Machine-learning estimates for materials that may not exist (not calculations)

crystal; functional; result
GaSb/In0.625Al0.375As0.5625Sb0.4375 on Al0.875Ga0.125Sb(001); ML-HSE06 with spin–orbit coupling; estimated band gap of GaSb 0.483 eV
GaSb/InₓAl₁₋ₓAs (x = 0.6875) heterojunction, strained to InAs₀.₆₂₅P₀.₃₇₅ (110); ML-HSE06 with spin–orbit coupling; estimated band gap of GaSb 0.62 eV
InₓGa₁₋ₓAs (x = 0.375)/Hg₀.₁₈₇₅Zn₀.₁₈₇₅Mg₀.₆₂₅S₀.₆₂₅Se₀.₃₇₅ heterojunction, strained to GaAs (001); ML-HSE06 with spin–orbit coupling; estimated band gap of In₀.₃₇₅Ga₀.₆₂₅As 0.81 eV
AlP/AlₓGa₁₋ₓP (x = 0.25) heterojunction, strained to GaAs (001); ML-HSE06 with spin–orbit coupling; estimated band gap of AlP 1.87 eV
Al₀.₁₂₅Ga₀.₈₇₅As₀.₃₇₅Sb₀.₆₂₅/Al₀.₃₁₂₅Ga₀.₆₈₇₅As₀.₈₁₂₅Sb₀.₁₈₇₅ heterojunction, strained to GaAs₀.₆₂₅Sb₀.₃₇₅ (001); ML-HSE06 with spin–orbit coupling; estimated band gap of Al₀.₁₂₅Ga₀.₈₇₅As₀.₃₇₅Sb₀.₆₂₅ 0.85 eV
GaAs0.3125Sb0.6875/In0.0625Al0.875Ga0.0625As on InP(001); ML-HSE06 with spin–orbit coupling; estimated band gap of GaAs₀.₃₁₂₅Sb₀.₆₈₇₅ 0.64 eV
InₓAl₁₋ₓAs (x = 0.75)/Al₀.₀₆₂₅Ga₀.₉₃₇₅As₀.₃₇₅Sb₀.₆₂₅ heterojunction, strained to In₀.₇₅Al₀.₂₅As (001); ML-HSE06 with spin–orbit coupling; estimated band gap of In₀.₇₅Al₀.₂₅As 0.85 eV
In0.5Ga0.5As/AlSb on InP(001); ML-HSE06 with spin–orbit coupling; estimated band gap of In₀.₅Ga₀.₅As 0.63 eV
ZnₓCd₁₋ₓSe (x = 0.25)/InP heterojunction, strained to InP (001); ML-HSE06 with spin–orbit coupling; estimated band gap of Zn₀.₂₅Cd₀.₇₅Se 1.49 eV
AlAs0.625P0.375/Al0.75Ga0.25P on GaP0.9375Sb0.0625(110); ML-HSE06 with spin–orbit coupling; estimated band gap of AlAs₀.₆₂₅P₀.₃₇₅ 1.72 eV
InₓGa₁₋ₓAs (x = 0.9375)/GaAs₁₋ₓSbₓ (x = 0.25) heterojunction, strained to InP₀.₇₅Sb₀.₂₅ (001); ML-HSE06 with spin–orbit coupling; estimated band gap of In₀.₉₃₇₅Ga₀.₀₆₂₅As 0.300 eV
GaP₁₋ₓSbₓ (x = 0.8125)/ZnₓMg₁₋ₓSe (x = 0.125) heterojunction, strained to ZnTe (001); ML-HSE06 with spin–orbit coupling; estimated band gap of GaP₀.₁₈₇₅Sb₀.₈₁₂₅ 0.55 eV
MgS₀.₇₅Se₀.₁₂₅Te₀.₁₂₅/Si₁₋ₓGeₓ (x = 0.90625) heterojunction, strained to GaAs₀.₇₅P₀.₂₅ (001); ML-HSE06 with spin–orbit coupling; estimated band gap of MgS₀.₇₅Se₀.₁₂₅Te₀.₁₂₅ 3.13 eV
In₀.₃₁₂₅Ga₀.₆₈₇₅P₀.₂₅Sb₀.₇₅/AlAs₁₋ₓSbₓ (x = 0.4375) heterojunction, strained to Cd₀.₄₃₇₅Mg₀.₅₆₂₅S₀.₉₃₇₅Se₀.₀₆₂₅ (110); ML-HSE06 with spin–orbit coupling; estimated band gap of In₀.₃₁₂₅Ga₀.₆₈₇₅P₀.₂₅Sb₀.₇₅ 0.461 eV
In0.5Ga0.5As0.8125P0.1875/In0.5Al0.25Ga0.25As on InP(001); ML-HSE06 with spin–orbit coupling; estimated band gap of In₀.₅Ga₀.₅As₀.₈₁₂₅P₀.₁₈₇₅ 0.80 eV
InₓAl₁₋ₓSb (x = 0.75)/InₓAl₁₋ₓSb (x = 0.4375) heterojunction, strained to In₀.₀₄₆Al₀.₉₅₄Sb (110); ML-HSE06 with spin–orbit coupling; estimated band gap of In₀.₇₅Al₀.₂₅Sb 0.56 eV